Estimates, from a fitted model

# ML-estimated electrical resistivity [μΩ cm]; ML-estimated bulk modulus [GPa]; ML-estimated mean atomic volume [Å³]; ML-estimated thermal conductivity [W/(m K)]
Co1.25Ge0.8Sn0.2: 83, 161, 13.30, 11
La0.36Lu0.64As: 126, 85, 25.0, 2.5
hexagonal CrBiAu (P6₃/mmc, no. 194): 120, 74, 21.3, 7.7
GaCu: 11.1, 106, 14.09, 69
Ta₃Si₂: 57, 225, 15.58, 20
Ca₃Co₉B₂Ge₅: 45.9, 141, 13.82, 13
ZrMo: 30.1, 149, 18.98, 31
PrB₂Ni₂Co: 42.8, 163, 12.14, 15